# Values estimated by a neural network for known or invented materials (not calculations)

With an ML model of a dielectric-dependent hybrid+SOC, we obtain for KTaO3/PbZr0.5Hf0.5O3 on SrZrO3(001) (remark: this method failed a lab check) a hole barrier from the first layer into the second of -0.68 eV. With ML-HSE06, we obtain for Sc(TeO₃)F (space group P-1) an electronic permittivity of 3.51. With ML-r²SCAN with HSE06 band edges, we obtain for the TaPd₂–GaAs(001) interface (remark: this method failed a lab check) an electron barrier of 0.63 eV. With ML-r2SCAN, we obtain for Cs₂KMg₂H₇ (space group I4/mmm) an electron effective mass of 0.57 electron masses. Calculations on NbN(10-12) [P-6m2] on a HfSiO₄(101) [I4₁/amd] substrate with ML-r²SCAN+rVV10 (remark: this method failed a lab check) yield a work of separation of 2.49 J/m². With ML-r2SCAN, we obtain for Li₃TlCl₆ (space group R3) a predicted band gap of 2.73 eV. Calculations on BiBSe₃O₉ (space group P2₁/c) with ML-r2SCAN yield an electron effective mass of 2.02 electron masses. With ML-r²SCAN+rVV10, we obtain for Li₃GeAs₃Te₇ (space group R3) a bulk modulus of 25.7 GPa. With ML-r2SCAN, we obtain for the La₄GeSi₃(201) surface (space group Cm) a work function of 2.63 eV. With ML-r2SCAN, we obtain for the Zr₃Si₂–N-terminated diamond(001) interface an interface energy of 2.03 J/m². With ML-r2SCAN, we obtain for LuBi₁₆Mg₇O₄₈ (space group Fmmm) a predicted band gap of 0.00 eV. With ML-r²SCAN with HSE06 band edges, we obtain for the point defect N_O in SrSnO₃ (space group I4/mcm) (at the chemical potential limit most favorable to the defect) (remark: further charges may be stable) a formation energy with Fermi level in mid gap of 2.97 eV. Calculations on Cs₂MnCl₆ (space group Fm-3m) with ML-r²SCAN+U+rVV10 yield an electron effective mass of 2.01 electron masses. With ML-r²SCAN+U+rVV10, we obtain for RbCsVBr6 (space group P312) an electron effective mass of 6.0 electron masses. With ML-r2SCAN, we obtain for the TiSi₂–F-terminated diamond(110) interface an interface energy of -3.42 J/m². Calculations on Ca₂ZrS₄ (space group Pnma) with ML-r2SCAN yield an electron effective mass of 1.19 electron masses.